Estimated by a model fitted to DFT

crystal, functional, remark, result
InTe (111) on a BaHBr (001) substrate, ML-estimated r2SCAN+rVV10, this method failed a lab check: work of separation, separation work 0.23 J m-2
Ni2Ge (001) on a Co2Si (100) substrate, ML-estimated r2SCAN+rVV10, -, separation work 4.56 J m-2
TbAsO4 (110) on a PtS (110) substrate, ML-estimated r2SCAN+rVV10, -, separation work 0.66 J m-2
Fd-3m YRh2(110) on Pm-3m SrTiO3(110), ML-estimated r2SCAN+rVV10, this method failed a lab check: work of separation, separation work 2.03 J m-2
Fm-3m BaSe(100) on P4/nmm BiOF(001), ML-estimated r2SCAN+rVV10, -, separation work 0.47 J m-2
P-421m BaS3(101) on Fm-3m ThO2(111), ML-estimated r2SCAN+rVV10, -, separation work 0.56 J m-2
tetragonal BaTiO3 (110) on a rhombohedral MoS2 (0001) substrate, ML-estimated r2SCAN+rVV10, -, separation work 0.37 J m-2
Ti (0001) deposited on BiOCl (001) (matlockite type), ML-estimated r2SCAN+rVV10, this method failed a lab check: a work of adhesion's change between two substrates, ideal work of separation (W_sep) 2.15 J m-2
NiSb (10-10) on a ScRh3 (100) substrate, ML-estimated r2SCAN+rVV10, -, separation work 2.79 J m-2
YbHg (100) on a Rb2PbCl6 (100) substrate, ML-estimated r2SCAN+rVV10, this method failed a lab check: work of separation, separation work 3.04 J m-2
Tl (10-10) on an AuSn4 (001) substrate, ML-estimated r2SCAN+rVV10, -, separation work 1.07 J m-2
FeCo (110) on a WS2 (0001) substrate, ML-estimated r2SCAN+rVV10, this method failed a lab check: work of separation, separation work 1.13 J m-2
Sb (0001) on a cubic C (111) substrate, ML-estimated r2SCAN+rVV10, this method failed a lab check: work of separation, separation work 2.17 J m-2
ScAl3 (100) on a Bi2O2Se (101) substrate, ML-estimated r2SCAN+rVV10, this method failed a lab check: work of separation, separation work 1.28 J m-2
RhTe (10-10) on a PrCd (100) substrate, ML-estimated r2SCAN+rVV10, -, separation work 2.64 J m-2
Pm-3m TbZn(100) on R-3m Tl2O(0001), ML-estimated r2SCAN+rVV10, this method failed a lab check: work of separation, separation work 1.51 J m-2
ErMg (110) on a BaMoO3 (100) substrate, ML-estimated r2SCAN+rVV10, -, separation work 3.07 J m-2
YP (100) on a Dy (10-10) substrate, ML-estimated r2SCAN+rVV10, -, separation work 1.57 J m-2
tetragonal MoO2 (001) on a MoGe2 (100) substrate, ML-estimated r2SCAN+rVV10, -, separation work 1.45 J m-2
K (110) deposited on NbB (010) (CrB type), ML-estimated r2SCAN+rVV10, "this method has passed no lab check, and failed one on pairs that react", ideal work of separation (W_sep) 0.74 J m-2
Pm-3m RuAl(110) on P-421m AgYTe2(101), ML-estimated r2SCAN+rVV10, this method failed a lab check: work of separation, separation work 1.83 J m-2
Co2MnSn (100) on a ThTe (110) substrate, ML-estimated r2SCAN+rVV10, -, separation work 3.07 J m-2
Fd-3m LuIr2(111) on Pnma SrCO3(001), ML-estimated r2SCAN+rVV10, this method failed a lab check: work of separation, separation work 1.39 J m-2
In (101) deposited on Cu2O (111) (cuprite type), ML-estimated r2SCAN+rVV10, this method failed a lab check: a work of adhesion's change between two substrates, ideal work of separation (W_sep) 1.32 J m-2